Estimates, from a fitted model

Columns: ML-estimated high-frequency permittivity; ML-estimated enthalpy of formation [eV/atom]; ML-estimated Debye temperature [K]
Sn0.9956Te0.98S0.02 is 44.5 -0.31 199
CoSF8 is 1.89 -2.0 233
Br2Cl2PdTl2 is 4.36 -0.9 115
Bi4Cr2MgSe6S4 is 13.9 -0.59 210
Ir0.73Si0.27F4 is 2.79 -2.0 223
MnLi2KF7 is 2.11 -3.0 370
Al0.64In0.065C0.065B0.23N (space group P6_3mc) is 4.12 -1.3 790
Al0.64In0.13B0.161Ga0.069N is 4.46 -1.2 751
Fe0.65Cu0.35Cr2Se4 is 12.9 -0.64 275
KZn0.99Mn0.01F3 is 2.13 -2.9 436
I4Zr is 5.1 -1.0 113
Bi0.17Y0.83PO4 is 3.21 -3.1 467
Hg(Mo3O4)2 (space group R-3) is 7.6 -1.6 334
Fe12Mg2Sr2O22 is 4.83 -2.0 502
InK3As2 is 6.5 -0.56 193
Cd0.91Zn0.09As2 is 11.1 -0.09 219
SnCu2BaTe4 (space group P3_1) is 9.9 -0.64 185
KPd2Cl5 is 3.95 -1.1 166
KSmV4O12 (space group P21/c) is 3.84 -2.7 356
Ir2Se3 (iridium sesquiselenide) is 16.9 -0.37 281
KNb3S2O12 is 3.87 -2.3 358
Mg0.98Fe0.02O (space group Fm-3m) is 2.97 -3.1 925
MnCl3 (manganese trichloride) is 4.16 -1.3 209
KSr3IBr6 is 3.14 -2.3 160